{"compound": "LaNpN3", "space_group": "C2/m", "method": "ML-r2SCAN meta-GGA", "r2SCAN E_g w/o SOC [eV]": 0.68}
{"compound": "SrZnPF", "space_group": "P4/nmm", "method": "ML-r2SCAN meta-GGA", "r2SCAN E_g w/o SOC [eV]": 1.21}
{"compound": "K3Sr2SiNiH13", "space_group": "P2_1", "method": "ML-r2SCAN meta-GGA", "r2SCAN E_g w/o SOC [eV]": 1.42}
{"compound": "ZnInLaS4", "space_group": "I-4", "method": "ML-r2SCAN meta-GGA", "r2SCAN E_g w/o SOC [eV]": 2.46}